Neural-network predictions for materials that may not exist

CaMg₂N₂ (space group P3̄m1) was studied in ML-r2SCANh, where its electronic permittivity equals 4.93.
MgPd₈Au₂(201̄) surface (space group C2/m) was studied in ML-r2SCAN, where its surface energy equals 1.51 J/m².